Properties predicted by machine learning for materials that may not exist (not first-principles results)

monoclinic MnNb2SbO8 in Cc by ML-r²SCAN+U → heat of formation -2.46 eV/atom
a-As25Si41Te34 by ML-r²SCAN+rVV10 (remark: a learned potential made the glass) → mass density 4.20 g cm⁻³
rhombohedral Ca16PoGe2S19 in R3m by ML-r²SCAN → predicted band gap 0.98 eV
amorphous B0.5Ti0.5O1.5N0.17/GaN by ML-r²SCAN with hybrid band edges (remark: a learned potential made the glass; this method failed a lab check) → electron tunneling barrier 1.21 eV
tetragonal tin in I4_1/amd, isolated Re impurity by ML-r²SCAN → impurity solution energy relative to its pure element 2.63 eV
Ga in Cu at 650 K by ML-r²SCAN → ΔG_seg (bulk → GB) -0.23 eV
SrCu2O2 in I41/amd, (100) surface by ML-r²SCAN+U → ionization potential (IP) 3.90 eV
orthorhombic Mg2BiIn3O8 in Imm2 by ML-r²SCAN → predicted band gap 2.06 eV
CsBr(110) (Pm-3m) on top of P(010) (Cmce) by ML-r²SCAN+rVV10 (remark: this method failed a lab check) → work per unit area to separate the interface into two free surfaces 0.27 J m⁻²
orthorhombic ThH2Se in Pmmn by ML-r²SCAN → electron band mass 0.75 m_0
(01-15)-oriented rhombohedral Na3NiRh3S8 surface in R-3m by ML-r²SCAN → surface formation energy 0.69 J m⁻²
trigonal Bi2Sc4N3 in P-3m1 by ML-r²SCAN → intrinsic resistivity at 300 K 30.2 μΩ cm
amorphous YNbO4 on monolayer WS2 by ML-r²SCAN with hybrid band edges (remark: a learned potential made the glass; this method failed a lab check) → electron tunneling barrier 1.17 eV
film of largely disordered TcZr on amorphous HfSiO4 by ML-r²SCAN (remark: a learned potential made the glass) → work of separation with slabs frozen at the interface geometry 2.97 J m⁻²
(3 1 0)-oriented cubic Li3AlCd3In8Te18 surface in Fd-3m, from the bulk band edges by ML-HSE → ionization potential (IP) 5.79 eV
HfS2 monolayer in contact with Ni(100) by ML-r²SCAN+rVV10 → unrelaxed interfacial cleavage energy 1.76 J m⁻²
amorphous Si43Al42Co15 oxynitride with 12% N by ML-r²SCAN+rVV10 (remark: a learned potential made the glass) → E-modulus 115 GPa
VRh3(110) (Pm-3m)/MgSiAs2(101) (I-42d) by ML-r²SCAN+rVV10 with HSE06 band edges (remark: this method failed a lab check) → n-type barrier height 0.93 eV
rhombohedral Na3Ta3Al2P2O17 in R-3 by ML-r²SCAN+rVV10 → isotropic average of the lattice thermal conductivity tensor at 300 K without isotopic disorder (phonon Boltzmann equation, r2SCAN meta-GGA) 2.49 W m-1 K-1
a-Si0.69Mg0.21Ta0.1OxNy (N/(N+O) = 0.38) by ML-r²SCAN (remark: a learned potential made the glass) → energy of formation per atom -2.14 eV/atom
monoclinic Li2NaYCl6 in P2_1/c by ML-r²SCAN+rVV10 → effective mass (holes) 5.2 m_0
orthorhombic Cu2HgGeS4 in Pmn2_1, Li substitutional on Hg, at the allowed chemical potentials that minimize its formation energy by ML-r²SCAN with HSE06 band edges (remark: further charges may be stable) → ΔH_f (E_F = E_VBM + E_g/2) 0.15 eV
LaScO3/YSc0.5In0.5O3 heterostructure on BaZr0.75Ti0.25O3(001) by an ML model of a dielectric-dependent hybrid + SOC (remark: this method failed a lab check) → valence-band offset (LaScO3 minus YSc0.5In0.5O3) 0.01 eV
V3Tc on amorphous ZrO2 by ML-r²SCAN (remark: a learned potential made the glass) → work of separation with slabs frozen at the interface geometry 3.49 J m⁻²